Within ML-r2SCAN+rVV10 with HSE06 band edges, P213 OsSi(110) on Fm-3m PbS(100) is found to have a valence offset (film less substrate) of 0.33 eV. the YNiSb(110)/barium stannate (110) interface was studied in ML-r2SCAN+rVV10 with HSE06 band edges, where its valence offset (film less substrate) equals 3.17 eV. the neodymium diselenide (100)/beryllium selenide (100) interface was studied in ML-r2SCAN+rVV10 with HSE06 band edges (remark: 4f levels left out), where its valence offset (film less substrate) equals 0.32 eV. Fm-3m SrTe(100) on P63mc GaN(11-20) was studied in ML-r2SCAN+rVV10 with HSE06 band edges, where its valence offset (film less substrate) equals 1.23 eV.